{"formula": "MoFe14Ge", "sg": "Cmmm", "case": "(010) surface", "xc": "ML-PBEsol", "work function φ [eV]": 4.8}
{"formula": "Ag2AsSbSe4", "sg": "Imma, No. 74", "xc": "ML-HSE06", "predicted bandgap energy [eV]": 0.0}
{"formula": "CoPt", "sg": "P4/mmm", "case": "Co and Pt on each other's sites, charge: 0", "xc": "ML-r2SCAN", "defect formation energy E_form of a closely spaced antisite pair [eV]": 0.6}
{"formula": "Ti16SnSbN2O15", "sg": "I4/m", "xc": "ML-r2SCAN", "ρ(300 K) [μΩ cm]": 108}
{"formula": "SrMgAsF", "sg": "P4/nmm, No. 129", "case": "Br dopant on a F site (Br_{F}), at the defect's most favorable μ limit", "xc": "ML-r²SCAN with HSE06 band edges", "remark": "further charges may be stable", "formation energy with the Fermi level at midgap [eV]": 2.0}
{"formula": "Ba2CdUO6", "sg": "P2_1/c, No. 14", "xc": "ML-HSE06", "electronic contribution to the dielectric constant": 4.0}
{"formula": "crystalline Ti3YN4–a-Al2O3 interface, with 7 interfacial O atoms per nm²", "xc": "ML-r2SCAN", "remark": "a learned potential made the glass; this method failed a lab check", "effective work function of the metal on the dielectric [eV]": 5.4}
{"formula": "Sc2Se3 (scandium(III) selenide)", "sg": "P-31c, No. 163", "case": "(11-22) slab", "xc": "ML-r2SCAN", "r2SCAN-calculated adsorption energy E_ads for OH [eV]": 0.0}
{"formula": "ZnP2O6 (zinc metaphosphate)", "sg": "C2, No. 5", "xc": "ML-r2SCAN", "bulk modulus B0 [GPa]": 32}
{"formula": "Ti4B2N", "sg": "C2/m, No. 12", "case": "(130) slab", "xc": "ML-r2SCAN", "surface formation energy [J m-2]": 2.4}
{"formula": "SiC2N", "sg": "C222, No. 21", "xc": "ML-HSE06 with spin-orbit coupling where it matters, over all directions", "electron effective mass [m0]": 0.6}
{"formula": "P6_3/mmc Zr3Al3C5 (0001)/F-43m AlSb (110) interface", "xc": "ML-r²SCAN+rVV10", "remark": "this method failed a lab check", "work of separation (WoS) [J m-2]": 1.6}